Surrogate-model predictions

| compound | functional | work per unit area to separate the interface into two free surfaces [J m-2] |
|---|---|---|
| P6/mmm VB<sub>2</sub>(10-11) on a Fm-3m Ir(100) substrate | ML-r2SCAN+rVV10 | 5.07 |
| P4/mmm FePt(101) on a Pnma Ni<sub>2</sub>Ge(100) substrate | ML-r2SCAN+rVV10 | 2.96 |
| C2/c Pd<sub>5</sub>B<sub>2</sub>(100) on an Im-3m Ta(100) substrate | ML-r2SCAN+rVV10 | 4.73 |
| P6<sub>3</sub>/mmc Tl(10-11) on a P6<sub>3</sub>/mmc Mg(10-10) substrate | ML-r2SCAN+rVV10 | 1.1 |